Task: estimate the ML-r²SCAN result for the (121) surface of TiCu3BiO8 in Pnma.
Answer: ionization potential (IP) 6.40 eV

Task: estimate the ML-r²SCAN result for the (0 1 -2) face of triclinic Mo8NiCa7O32 in No. 1.
Answer: ionization potential (IP) 6.95 eV

Task: estimate the ML-r²SCAN result for the (1 0 2) face of monoclinic TiRhLaSrO6 in No. 4.
Answer: ionization potential (IP) 4.69 eV

Task: estimate the ML-r²SCAN result for the (0 1 2) face of orthorhombic ordered Ti0.5Zr0.5O2 in No. 51.
Answer: ionization potential (IP) 7.36 eV

Q: What does ML-r²SCAN give for the (0 0 1) face of orthorhombic CoK2O3 in No. 64?
A: The ionization potential (IP) is 4.04 eV.

Q: What does ML-r²SCAN give for the (1 2 -3) face of monoclinic GdOHSe in No. 11?
A: The ionization potential (IP) is 5.24 eV.

Task: estimate the ML-r2SCAN+rVV10 result for the (0001) face of rhombohedral P6TeO12 in No. 148.
Answer: ionization potential (IP) 6.31 eV

Q: What does ML-r2SCAN+rVV10 give for the (1 0 1) face of monoclinic Al2Cd3Te6 in No. 5?
A: The ionization potential (IP) is 5.55 eV.